At the ML-DFT-r2SCAN level, the (20-1) surface of monoclinic MgIn₁₀O₁₆ (Cm, monoclinic) shows a surface energy of 1.0 J/m2.
According to ML-DFT-r2SCAN, the (10-10) surface of trigonal MgZrAgZn (P3m1, trigonal) has a surface energy of 1.4 J/m2.
At the ML-r2SCAN+rVV10 level, the (110) surface of RbAcTi2O6 (Pm-3m) shows a surface energy of 1.3 J/m2.
According to ML-DFT-r2SCAN, the (011) surface of orthorhombic La₆Zn₅ (Pnnm, orthorhombic) has a surface energy of 0.9 J/m2.
At the ML-DFT-r2SCAN level, the (0001) surface of Mg5O3 (R-3m) shows a surface energy of 0.8 J/m2.
According to ML-DFT-r2SCAN, the (40-1) surface of monoclinic OsMo₇Se₁₆ (Cm, monoclinic) has a surface energy of 0.7 J/m2.
At the ML-r2SCAN+rVV10 level, the (001) surface of monoclinic In₂₃MoGe₈Te₂₄ (Cm, monoclinic) shows a surface energy of 0.4 J/m2.
At the ML-r2SCAN+rVV10 level, the (101) surface of tetragonal NaMg₂AlS₄ (I-42m, tetragonal) shows a surface energy of 0.8 J/m2.
According to ML-DFT-r2SCAN, the (112) surface of orthorhombic Ti₂CuPSi₂ (Pmn2₁, orthorhombic) has a surface energy of 1.6 J/m2.
According to ML-DFT-r2SCAN, the (210) surface of Lu2RuO5 (Pnma) has a surface energy of 1.3 J/m2.
At the ML-DFT-r2SCAN level, the (210) surface of orthorhombic TaFeAs (Pnma, orthorhombic) shows a surface energy of 1.3 J/m2.
At the ML-DFT-r2SCAN level, the (010) surface of orthorhombic ZnB₄O₇ (Pmn2₁, orthorhombic) shows a surface energy of 0.8 J/m2.
According to ML-DFT-r2SCAN, the (001) surface of tetragonal Ti₂Ag₂Pt (I4/mmm, tetragonal) has a surface energy of 1.1 J/m2.
At the ML-DFT-r2SCAN level, the (11-1) surface of monoclinic As₅S₈ (C2/m, monoclinic) shows a surface energy of 0.1 J/m2.
At the ML-DFT-r2SCAN level, the (10-14) surface of GaInO3 (R3c) shows a surface energy of 1.5 J/m2.
At the ML-DFT-r2SCAN level, the (10-10) surface of trigonal ThZr₃N₄ (P3m1, trigonal) shows a surface energy of 1.8 J/m2.
At the ML-DFT-r2SCAN level, the (11-3) surface of SrSi4O9 (C2/m) shows a surface energy of 1.2 J/m2.
At the ML-r2SCAN+U level, the (10-10) surface of hexagonal BaCoO₃ (P6₃/mmc, hexagonal) shows a surface energy of 0.7 J/m2.
At the ML-DFT (LDA) level, the (21-31) surface of hexagonal YIr₃Cu₂ (P6/mmm, hexagonal) shows a surface energy of 2.3 J/m2.
According to ML-DFT-r2SCAN, the (11-1) surface of triclinic Ca₁₆NiTi₇S₃₂ (P1, triclinic) has a surface energy of 0.5 J/m2.
At the ML-DFT-r2SCAN level, the (113) surface of tetragonal Mg₄ZrAg₅ (P4/mmm, tetragonal) shows a surface energy of 1.1 J/m2.
At the ML-DFT-PBEsol level, the (11-1) surface of monoclinic LiSb(BO₃)₂ (P2₁/c, monoclinic) shows a surface energy of 0.7 J/m2.
According to ML-DFT-r2SCAN, the (10-14) surface of YTi4Mn2 (R-3m) has a surface energy of 1.6 J/m2.
According to ML-DFT-r2SCAN, the (111) surface of Al3Ag4Ge4AsSe12 (P-1) has a surface energy of 0.3 J/m2.